tetragonal Rb3GaO8 (No. 121), calculated at 300 K by ML-r²SCAN → isotopically pure κph 0.94 W/(m K)